Within ML-r2SCAN, ZrTaZn<sub>2</sub> (No. 123) is found to have a plasma energy of 4.43 eV. Within ML-r2SCAN+rVV10 with HSE06 band edges, a hexagonal CdS (11-20)/Bi<sub>2</sub>Ti<sub>4</sub>O<sub>11</sub> (201) junction is found to have a barrier height for holes going from the film to the substrate of 1.02 eV. Lu<sub>2</sub>HfO<sub>5</sub> (No. 63) was studied in ML-r2SCAN, quasi-harmonic to first order, where its mean linear thermal expansion coefficient at room temperature from r2SCAN equals 3.6 10⁻⁶/K. Within ML-r2SCAN+rVV10, a TaC (100)/Ba<sub>2</sub>ZnO<sub>3</sub> (001) stack (remark: this method failed a lab check) is found to have a work of separation W<sub>sep</sub> of 1.23 J/m^2.